{"compound": "triclinic calcium pyroniobate", "space_group": "P-1", "method": "ML-DFT (r2SCAN)", "hole mass [m_e]": 8.5}
{"compound": "interface of InAs with In0.0625Al0.625Ga0.3125Sb, (110) orientation, at the in-plane lattice constant of GaSb", "method": "ML-HSE06+SOC", "remark": "this method failed a lab check", "valence-band offset (InAs minus In0.0625Al0.625Ga0.3125Sb) [eV]": -0.42}
{"compound": "triclinic Cs2Y4ZrTe9", "space_group": "P1", "method": "ML-r2SCAN+rVV10", "electron effective mass [m_e]": 0.92}
{"compound": "trigonal AgV3O8", "space_group": "P-3m1", "system": "(10-13) surface, from the bulk band edges", "method": "ML-hybrid DFT (HSE06)", "ionization energy [eV]": 7.94}
{"compound": "orthorhombic Dy3Ga4", "space_group": "Immm", "method": "ML-DFT (r2SCAN)", "bulk resistivity at room temperature [μΩ·cm]": 53}
{"compound": "ScAl3/AlSb(001) metal-semiconductor junction", "method": "ML-DFT (r2SCAN)", "interfacial energy [J/m²]": 0.89}
{"compound": "amorphous zinc tin silicon indium oxide (Sn/(Zn+Sn+Si+In) = 0.21, Si/(Zn+Sn+Si+In) = 0.19, In/(Zn+Sn+Si+In) = 0.17)", "method": "ML-r2SCAN+rVV10", "remark": "a learned potential made the glass", "density [g/cm³]": 5.45}
{"compound": "monoclinic Cs2YPuSe4", "space_group": "P2/m", "method": "ML-r2SCAN+rVV10", "estimated VBM–CBM gap [eV]": 0.72}
{"compound": "triclinic HfN4H4O4·4H2O", "space_group": "P-1", "method": "ML-r2SCAN+U+rVV10 and HSE06", "ε_inf": 2.51}
{"compound": "Zr4CoGe", "space_group": "I422", "method": "ML-DFT (PBEsol)", "bulk resistivity at room temperature [μΩ·cm]": 102}
{"compound": "HgZn7In8As8S8", "space_group": "P1", "system": "(111) surface", "method": "ML-DFT (r2SCAN)", "surface energy γ [J/m²]": 0.54}
{"compound": "Rh on F-terminated diamond(001)", "method": "ML-DFT (r2SCAN)", "interfacial energy [J/m²]": -1.65}
{"compound": "amorphous SiO2/HfO2 with an oxide layer of 75% Pb and 25% Ge", "method": "ML-DFT (r2SCAN)", "remark": "a learned potential made the glass; this method failed a lab check; the HfO2 is largely crystalline", "threshold voltage shift [V]": -0.790}
{"compound": "TiCu2Al/GaAs(100) metal-semiconductor junction", "method": "ML-r2SCAN with HSE06 band edges", "remark": "this method failed a lab check", "electron barrier height [eV]": 0.42}
{"compound": "La2NbO4", "space_group": "Pm", "method": "ML-r2SCAN+rVV10", "hole mass [m_e]": 1.59}
{"compound": "monoclinic ZnFePdF6", "space_group": "P21/c", "method": "ML-r2SCAN+U", "hole mass [m_e]": 17.2}